Estimates for ideal, clean interfaces

Q: What does ML-predicted r2SCAN+rVV10 give for PdTe(0001) [P63/mmc] on top of NaBr(100) [Fm-3m] (remark: this method failed a lab check: work of separation)?
A: The work of separation is 0.3 J/m².

Q: What does ML-predicted r2SCAN+rVV10 give for P4/mmm TaRu(110) on P-6m2 MoP(10-11)?
A: The work of separation is 4.66 J/m².

Task: estimate the ML-predicted r2SCAN+rVV10 result for Cr3C2(001) [Pnma] on top of TaB(111) [Cmcm].
Answer: work of separation 4.95 J/m²

Task: estimate the ML-predicted r2SCAN+rVV10 result for CoSi2(110) [Fm-3m] on top of ErMg(111) [Pm-3m].
Answer: work of separation 3.3 J/m²